These calculated values have been blurred a little, so none is exact

At the approximate HSE06 level, a defect pair of a S dopant on an O site and a Lu dopant on a Hf site in monoclinic hafnium(IV) oxide in P21/c, no. 14 (remark: the host may rearrange around Lu_Hf–S_O(+5); Lu_Hf–S_O(+5) may not be converged; a level of Lu_Hf–S_O may be missing) shows a transition level (+5/+3) above Ev of 1.5 eV.

According to approximate HSE06, a defect pair of a F dopant on an O site and an Al dopant on a Ti site in anatase (titanium(IV) oxide) has a donor level (+1/0) above Ev of 1.12 eV.

According to approximate HSE06, a defect pair of an Y dopant on a Hf site and a La dopant on a Zr site in hafnium zirconate in Pc, no. 7 (ordered alloy) (remark: the host may rearrange around La_Zr–Y_Hf(+2); the host may rearrange around La_Zr–Y_Hf(+1)) has a double donor level (+2/+1) below Ec of 4.98 eV.

At the approximate HSE06 level, a defect pair of H at an interstitial site and F at an interstitial site in monoclinic zirconium(IV) oxide (remark: F_i–H_i can rearrange into a lower defect; F_i can rearrange into a lower defect) shows a binding energy Eb (EF at the CBM, positive means attraction) of -0.05 eV.

At the approximate HSE06 level, Si on Hf's site next to a vacancy of Hf in HfSiO4 in I41/amd (remark: the host may rearrange around Si_Hf–v_Hf(+2); the host may rearrange around Si_Hf–v_Hf(+1)) shows a double donor level (+2/+1) above Ev of 1.14 eV.

According to approximate HSE06, a defect pair of antisite Ga on the As sublattice and antisite As on the Ga sublattice in zinc-blende gallium monoarsenide in F-43m, no. 216 has a binding energy Eb ((As(Ga)–Ga(As))^{×} from As(Ga)^{•} + Ga(As)′, positive means attraction) of 2.25 eV.

According to approximate r2SCAN, In diffusing interstitially in zircon-type ZrSiO4 in I41/amd, no. 141 (q = +3) has a [0 0 1] migration barrier of 0.05 eV.

At the approximate HSE06 level, a defect pair of a Li dopant on a Zn site and a Cl dopant on an O site in wurtzite zinc monoxide in P63mc, no. 186 (remark: Li_Zn probably holds its hole too weakly here) shows a binding energy Eb (EF at midgap, positive means attraction) of 0.53 eV.

At the approximate HSE06 level, O on N's site next to interstitial F in wurtzite GaN in P63mc (remark: F_i can rearrange into a lower defect) shows a binding energy Eb (EF at midgap, positive means attraction) of 1.03 eV.

According to approximate HSE06, Y-vacancy-assisted migration of Y-site B in bixbyite yttrium sesquioxide in Ia-3, no. 206 (q = -3) has a migration barrier in all three dimensions of 2.66 eV.

According to approximate r2SCAN, C diffusing interstitially in hcp titanium in P63/mmc, no. 194 has an E_mig within the (0 0 1) plane of 1.68 eV.

At the approximate r2SCAN level, Ta-vacancy-assisted migration of Ta-site Ti in rock-salt tantalum(IV) carbide in Fm-3m, no. 225 (remark: The lowest form has the vacancy as far from the guest as the definition allows, so they may repel, and be kept together only by the definition) shows a migration barrier in all three dimensions of 5.38 eV.

According to approximate HSE06, a defect pair of Al on a lattice site and Al on a lattice site in carbon in Fd-3m, no. 227 has a binding energy Eb (neutral pair from neutral constituents, positive means attraction) of 3.19 eV.

At the approximate HSE06 level, a defect pair of an O interstitial and a Cl dopant on an O site in sapphire (aluminum(III) oxide) (remark: at or just beyond a band edge in HSE06) shows a transition level (−1/−3) above Ev of 8.23 eV.

At the approximate HSE06 level, a defect pair of a Sn dopant on a Ga site and a Ge dopant on a Ga site in monoclinic gallium sesquioxide shows a binding energy Eb ((Ge(Ga)–Sn(Ga))^{••} from Ge(Ga)^{•} + Sn(Ga)^{•}, positive means attraction) of 0.4 eV.

At the approximate r2SCAN level, W-vacancy-assisted migration of W-site Cr in bcc wolfram in Im-3m, no. 229 (remark: The final single points moved r2SCAN's barrier by +0.25 eV, so it depends on the k-points, or on which electronic state a run finds) shows a migration barrier in all three dimensions of 1.95 eV.